Crystal; Space group; Method; Electron effective mass [m0]
CrK2O4; Fddd; ML-r²SCAN; 4